Values estimated by a neural network for possibly hypothetical materials.

When a-Mg₄₉Cu₄₅Al₆ is calculated with ML-DFT (r2SCAN) (remark: a learned potential made the glass), the formation energy is 0.0 eV/atom.